Machine-learning estimates, not calculations

surrogate DFT-HSE06 predicts that a complex of a Hf vacancy and Se at the O position in monoclinic HfO2 has a binding energy of the complex ((Se_O–V_Hf)× from Se_O× + V_Hf×, positive = bound) of 5.86 eV.
surrogate DFT-HSE06 gives a complex of Zr at the Ga position and P at the O position in InGaZnO4 (P2/m) (compositionally ordered alloy) a binding energy of the complex ((P_O–Zr_Ga)•• from P_O• + Zr_Ga•, positive = bound) of -0.23 eV.
ML-DFT-HSE06 gives a complex of a C interstitial defect and Ti at the Al position in corundum (Al2O3) a binding energy of the complex (neutral pair from neutral constituents, positive = bound) of 1.19 eV.
ML-DFT-HSE06 predicts that a complex of Ni at the Si position and Ag at the C position in 4H-SiC has a binding energy of the complex ((Ag_C–Ni_Si)′′′ from Ag_C′′ + Ni_Si′, positive = bound) of 0.76 eV.
ML-predicted DFT-HSE06 gives Sr on Zr's site next to Te on O's site in monoclinic ZrO2 (P21/c) a binding energy of the complex ((Sr_Zr–Te_O)•• from Sr_Zr× + Te_O••, positive = bound) of 2.68 eV.